Estimates, from a fitted model

Columns: ML-estimated atomic volume [Å³]; ML-estimated thermal conductivity [W m⁻¹ K⁻¹]; ML-estimated θ_D [K]; ML-estimated coefficient of thermal expansion [ppm/K]
AlCsF6Na2, 14.6, 1.36, 348, 27.5
Cr3F15RbSb, 14.4, 1.46, 313, 21.2
DyFe2O5Pb, 12.7, 2.82, 358, 10.9
CsB3H12N2, 11.0, 1.74, 268, 33.6
K5O6Re, 16.9, 1.61, 289, 27.9
RbTbAs4O12, 15.0, 2.61, 347, 10.5
Dy3Ge4Ru4, 17.8, 5.3, 301, 10.3
BrGa2H5N6, 12.0, 1.92, 286, 23.7
AgFe4Tb, 15.5, 11.3, 312, 11.9
Cl2Cu2P8Te3, 24, 1.94, 229, 13.9
BiNa3S6Y2, 23, 1.28, 290, 18.1
Co12P5, 11.0, 2.98, 462, 12.7
ClCuO7P2Y, 13.4, 3.23, 406, 8.8
AlCl4NSe2, 28, 1.17, 147, 30.9
BaH2K2O9S2, 13.7, 1.10, 314, 28.6
C5Cr3Na, 10.3, 13.1, 575, 13.3
I8Na6Ni, 34, 0.70, 146, 37.6
Cr2H8Sb2Se7, 18.7, 1.71, 189, 19.1
HfK2O8P2, 14.5, 1.98, 402, 14.8
GaPtSi, 16.0, 23.6, 260, 10.7
Br3F6RuSe, 21, 1.05, 147, 29.2
BaLiZr2Cl11, 26, 0.67, 204, 25.6
BiO28Re3Y12, 13.2, 1.96, 444, 7.9
cubic Li2.57Sb0.1Se0.43 (Fm-3m, no. 225), 18.1, 20.2, 359, 35.1